Neural-network predictions for materials that may not exist (not calculations)

[ML-r2SCAN] BePbNa2O4 in P2/m, no. 10: electron effective mass m* = 0.4 mₑ